- SrTa2As2O9 (space group R-3m), at 300 K: ML-DFT-r2SCAN percentage contribution of tunneling to thermal conductivity 31
- BaGe2B2P4 (space group F-43m), at 300 K: ML-DFT-r2SCAN percentage contribution of tunneling to thermal conductivity 5
- Mg2Ge2As3P (space group C2), at 300 K: ML-DFT-r2SCAN percentage contribution of tunneling to thermal conductivity 1
- GdBiV2O8 (space group I-4m2), at 300 K: ML-DFT-r2SCAN percentage contribution of tunneling to thermal conductivity 16